Machine-learning estimates, not calculations

formula  symmetry  case  method  binding energy (positive if they attract) (Lu_Hf(-1) + O_i(0) → Lu_Hf–O_i(-1)) [eV]
monoclinic HfO2  P21/c  Lu(Hf)–O(i) complex  estimated DFT-HSE06  0.3